Estimates from a network trained on simulations for possibly hypothetical materials (not calculations):

Formula	Space group	Case	Method	Thermal-conductivity-weighted median phonon lifetime [ps]
trigonal MgScZrN3 (magnesium scandium zirconium nitride)	P3m1	temperature: 300 K	ML-r2SCAN	8.3
hexagonal TlPuO5C	P63/mmc	temperature: 300 K	ML-r²SCAN+U	4.5
ZrSnGeO6	P321	at 300 K	ML-r²SCAN+U	16.0
monoclinic BiCr3Ga4O12	P21/m	temperature: 300 K	ML-r²SCAN+U	18.4
hexagonal GeMoS4	P-6m2	temperature: 300 K	ML-r²SCAN+rVV10	27.9
AcAsO	Pnma	at 300 K	ML-r2SCAN	12.8
Li2CrF6	P21/c	at 300 K	ML-r²SCAN+U	2.79
monoclinic ScNbO4 (scandium niobium oxide)	C2/m	temperature: 300 K	ML-r2SCAN	9.5